Estimated by a model fitted to DFT

ML-predicted HSE06 run on rutile SnO2, La on Sn's site next to N on O's site (remark: shallow levels aren't counted) finished: +2/+1 charge-state transition energy above the VBM = 1.27 eV
ML-estimated HSE06 run on h-BN (space group P63/mmc), Mg at a site normally held by B paired with the C-on-N substitution at nearest-neighbour distance (remark: shallow levels aren't counted) finished: +2/+1 level relative to the VBM = 0.45 eV